# Output of a DFT surrogate for known or invented materials

Compound & Symmetry & Functional & Intrinsic resistivity at 300 K [μΩ·cm] \\
\hline
AgPdSn & P-62m & ML-DFT (r2SCAN) & 14 \\
HfScTaTiB$_{8}$ & Pbam & ML-DFT (PBEsol) & 9 \\
Ti$_{3}$Os$_{2}$ & P4/mmm & ML-DFT (r2SCAN) & 12 \\
TbAgSn & P6$_{3}$mc & ML-DFT (r2SCAN) & 30 \\
Heusler Cu$_{2}$MnSn & - & ML-DFT (r2SCAN) & 14 \\
HfV$_{3}$Ga$_{2}$C$_{2}$ & P3m1 & ML-DFT (r2SCAN) & 36 \\
Zr$_{6}$Al$_{2}$N & Fm-3m & ML-DFT (r2SCAN) & 178 \\
Cr$_{7}$GeB$_{2}$Rh$_{2}$ & R3m & ML-DFT (r2SCAN) & 105 \\
Zr$_{3}$Ti$_{2}$Mn$_{5}$Rh$_{10}$ & F-43m & ML-DFT (r2SCAN) & 35 \\
Hf2C & I41/amd & ML-DFT (r2SCAN) & 30 \\
Ir$_{2}$Fe$_{3}$ & I4/mmm & ML-DFT (r2SCAN) & 17 \\
Zr9Si7N6 & R-3m & ML-DFT (PBEsol) & 42 \\
ScCo2Ge2 & I4/mmm & ML-DFT (r2SCAN) & 18 \\
La$_{13}$Al$_{2}$Zn$_{2}$Si$_{2}$ & P6$_{3}$mc & ML-DFT (r2SCAN) & 314 \\
Sr4PdPt3 & P-6m2 & ML-DFT (r2SCAN) & 21 \\
Np2TiSn4 & C2/m & ML-DFT (PBEsol) & 125 \\
CaMg$_{3}$Cu & Cmmm & ML-DFT (r2SCAN) & 11 \\
Ti$_{16}$ZnCu$_{3}$Ge$_{4}$ & I422 & ML-DFT (PBEsol) & 121 \\
Zr$_{2}$Al$_{3}$In$_{3}$N$_{8}$ & Imm2 & ML-DFT (r2SCAN) & 39 \\
In$_{2}$PS & P4/mmm & ML-DFT (PBEsol) & 15 \\
Tb$_{2}$Mo$_{3}$Si$_{4}$ & P2$_{1}$/c & ML-DFT (r2SCAN) & 85 \\
Ca$_{2}$Al$_{13}$Co$_{24}$As$_{4}$Ir$_{2}$ & R-3m & ML-DFT (r2SCAN) & 30 \\
FeNi$_{28}$Pd$_{37}$Pt$_{14}$ & P2/m & ML-DFT (r2SCAN) & 9 \\
silicon phosphide & I4mm & ML-DFT (r2SCAN) & 8 \\